Learned estimates of DFT results for real and hypothetical materials:

Calculations on the junction between Ga0.375Al0.625N and In0.125Al0.8125Ga0.0625N on Al0.25Ga0.75N(0001) with ML-HSE06 with spin–orbit coupling (remark: this method failed a lab check) yield a barrier height for electrons going from the first layer to the second layer of -0.2 eV.
Calculations on the junction between YScO3 and NaSbO3 on CaTiO3(001) with an ML model of a dielectric-dependent hybrid with spin–orbit coupling (remark: this method failed a lab check) yield a barrier height for holes going from the first layer to the second layer of 1.0 eV.
Calculations on Cs2Te (space group Fm-3m) with ML-HSE yield a clamped-ion dielectric permittivity ε(∞) of 3.4.
With ML-r²SCAN on a learned potential's paths, we obtain for interstitial Lu (Lu_i) diffusion in LuNiC2 (space group Amm2) (path: the easiest) an Em of 1.3 eV.